Surrogate-model predictions

We ran ML-estimated r2SCAN+rVV10 on P-6m2 TaN(10-11) on P63/mmc Nb4AlC3(0001) and found that its work of separation is 4.6 J/m².

When a Co2FeAl(110)/ZnSnAs2(110) junction is calculated with ML-estimated r2SCAN+rVV10 (remark: this method failed a lab check: work of separation), the work of separation is 2.4 J/m².

When a LaPt2(111)/Cs2P3(001) junction is calculated with ML-estimated r2SCAN+rVV10 (remark: this method failed a lab check: work of separation), the work of separation is 1 J/m².

We ran ML-estimated r2SCAN+rVV10 on a La(111) coating on KBr(110) (remark: this method failed a lab check: a work of adhesion's change between two substrates) and found that its work of separation is 0.5 J/m².

We ran ML-estimated r2SCAN+rVV10 on a Sr2B2O5(101)/ferroelectric orthorhombic ZrO2(100) junction and found that its work of separation is 1 J/m².

We ran ML-estimated r2SCAN+rVV10 on a Ni(111) coating on ZnF2(100) (remark: this method has passed no lab check, and failed one on pairs that react) and found that its work of separation is 0.7 J/m².

We ran ML-estimated r2SCAN+rVV10 on Fdd2 Au2O3(110) on R-3m NaYS2(10-14) and found that its work of separation is 2.5 J/m².

When P63mc CdS(11-20) on P213 RuSi(110) is calculated with ML-estimated r2SCAN+rVV10, the work of separation is 1.4 J/m².

We ran ML-estimated r2SCAN+rVV10 on a NbRh3(100)/Cu3NbSe4(110) junction (remark: this method failed a lab check: work of separation) and found that its work of separation is 2.3 J/m².

We ran ML-estimated r2SCAN+rVV10 on a Fe(110) coating on Ti-terminated Ti2SC(0001) (remark: this method has passed no lab check, and failed one on pairs that react) and found that its work of separation is 4.6 J/m².

When a CoGe2(111)/Fe3Al(110) junction is calculated with ML-estimated r2SCAN+rVV10, the work of separation is 3.1 J/m².

We ran ML-estimated r2SCAN+rVV10 on a Cr3C2(001)/tetragonal BaTiO3(110) junction (remark: this method failed a lab check: work of separation) and found that its work of separation is 2.2 J/m².